Compound & Symmetry & Theory & Refractive index at 589 nm (along c) \\
\hline
orthorhombic RaSrAl$_4$O$_8$ & Imm2 & ML-r2SCAN shifted to the HSE06 gap & 1.70 \\
trigonal CsCaRhCl$_6$ & P$\bar{3}$1c & ML-r2SCAN+rVV10 shifted to the HSE06 gap & 1.76 \\
monoclinic Gd$_4$CrH$_6$RhN$_4$ & Cc & ML-r2SCAN shifted to the HSE06 gap & 3.10 \\
triclinic Cs$_2$Rb$_2$CdGa$_2$I$_{12}$ & P$\bar{1}$ & ML-r2SCAN+rVV10 shifted to the HSE06 gap & 2.08 \\
monoclinic ordered BaMgCdSb$_{1.75}$As$_{0.25}$ & P2$_1$ & ML-r2SCAN+rVV10 shifted to the HSE06 gap & 4.21 \\
trigonal Ca$_3$CoS$_2$O$_9$ & P$\bar{3}$m1 & ML-r2SCAN+U shifted to the HSE06 gap & 1.89 \\
orthorhombic potassium metaantimonate & Cmcm & ML-r2SCAN shifted to the HSE06 gap & 1.86 \\
Mg6Mn2VSiO11 & Pm & ML-r2SCAN+U shifted to the HSE06 gap & 1.89 \\
CsNaPbO3 & C2/c & ML-r2SCAN shifted to the HSE06 gap & 2.05 \\
monoclinic Mn$_2$Sc$_2$S$_5$ & P2$_1$ & ML-r2SCAN+rVV10 shifted to the HSE06 gap & 2.97 \\
tetragonal titanium(IV) fluoride & I4/mmm & ML-r2SCAN+rVV10 shifted to the HSE06 gap & 1.69 \\
trigonal KAsMoO$_6$ & P312 & ML-r2SCAN shifted to the HSE06 gap & 1.91 \\
trigonal AgCdAlH$_6$ & P$\bar{3}$1c & ML-r2SCAN shifted to the HSE06 gap & 2.17 \\
K2SeO4 & Pnma & ML-r2SCAN shifted to the HSE06 gap & 1.59 \\
tetragonal iron thiosilicate & P$\bar{4}$2m & ML-r2SCAN+rVV10 shifted to the HSE06 gap & 2.54 \\
rhombohedral BiSbO$_3$ & R3m & ML-r2SCAN+rVV10 shifted to the HSE06 gap & 2.24 \\